Estimates, from a fitted model

# ML-estimated high-frequency dielectric constant; ML-estimated Debye temperature [kelvin]; ML-estimated melting temperature [kelvin]; ML-estimated atomic volume Ω [Å³]; ML-estimated elastic modulus [GPa]
La2FeScO6: 4.87, 478, 2200, 12.72, 201
InSb0.75As0.25: 14.2, 214, 870, 32.5, 58
SeO (Pnma): 4.54, 193, 500, 18.63, 27.7
Li0.6Sn0.5Si1.5As2: 10.9, 323, 1000, 22.6, 78
IF3 (P2_1/c): 2.92, 174, 350, 17.30, 22.9
Bi0.26Y0.74VO4: 4.44, 403, 1700, 13.49, 117
Bi2S1.2Te1.8: 23.6, 173, 920, 30.6, 48.2
NaAlS2 (C2/c): 3.84, 316, 1200, 21.9, 40.5
Sr0.9Ba0.1O: 3.51, 400, 2400, 17.49, 134
PbRh2S4: 14.1, 267, 1300, 18.50, 101
Cs2TeO4: 2.69, 172, 1000, 23.0, 27.0
Y6N5: 8.5, 511, 2600, 15.74, 238
BaNdAlO4: 3.83, 426, 2000, 14.27, 163
Mg3Fe2O5Br2: 3.92, 374, 1500, 14.77, 91
CoBr3: 5.2, 147, 500, 26.4, 23.3
Tb3Lu3Sc2O12: 3.88, 438, 2400, 13.33, 208